Machine-learning estimates, not calculations

face-centered cubic Ag (100)/hexagonal Zn (0001) interface; estimated r²SCAN+rVV10; work of separation: 1.74 J/m^2